# Estimates from a network trained on simulations for materials that may not exist (not simulated directly)

ML-HSE06 with spin–orbit coupling gives the interface of In0.75Al0.1875Ga0.0625P with GaAs0.875Sb0.125 on a (001) GaSb substrate (remark: this method failed a lab check) a valence band offset of the first layer with respect to the second layer of -0.63 eV.
ML-r²SCAN predicts that a LaTc gate on a-HfO2 (remark: a learned potential made the glass) has a rigid work of separation of 2.69 J m⁻².
ML-r2SCAN with HSE06's shift predicts that a-Ca26Ga12Se29Te33 (remark: a learned potential made the glass; this method failed a lab check) has a predicted Tauc gap of 1.52 eV.
ML-r²SCAN gives Si as a dilute alloying solute in elemental ruthenium in P63/mmc, #194 a dissolution energy from the elemental solute of -0.48 eV.